| Crystal | Symmetry | Case | Functional | Remark | (0/+1) level relative to the valence band maximum [eV] |
|---|---|---|---|---|---|
| orthorhombic AlOCl | #59 | native Al interstitial (Alᵢ) | ML-hybrid DFT (HSE06) | further charges may be stable | 6.62 |
| orthorhombic ordered W₀.₅Mo₀.₅S₂ | #35 | H interstitial (Hᵢ) | ML-hybrid DFT (HSE06) | further charges may be stable | 0.98 |